Surrogate-model predictions

With surrogate r2SCAN+rVV10, we obtain for Sr2Nb5O9(001) on a PbSe(100) substrate (remark: this method failed a lab check: work of separation) an interface separation energy of 1.19 J m-2.
With surrogate r2SCAN+rVV10, we obtain for K2Se3(100) on a CaPtO3(110) substrate an interface separation energy of 1.23 J m-2.
With surrogate r2SCAN+rVV10, we obtain for Pm-3m RuAl(100) on Pm-3m SrMg(100) an interface separation energy of 3.51 J m-2.
With surrogate r2SCAN+rVV10, we obtain for Cr(111) on a LuPd(111) substrate an interface separation energy of 2.96 J m-2.
With surrogate r2SCAN+rVV10, we obtain for Hf3Ge2(100) on a WC(10-11) substrate an interface separation energy of 4.2 J m-2.
With surrogate r2SCAN+rVV10, we obtain for Rh(111) on a Cr2O3(0001) substrate (remark: this method failed a lab check: work of separation) an interface separation energy of 1.74 J m-2.
With surrogate r2SCAN+rVV10, we obtain for HfMo2(111) on a BAsO4(100) substrate (remark: this method failed a lab check: work of separation) an interface separation energy of 3.68 J m-2.
Calculations on P4/nmm WO3(001) on I4/mmm BaO2(001) with surrogate r2SCAN+rVV10 yield an interface separation energy of 0.41 J m-2.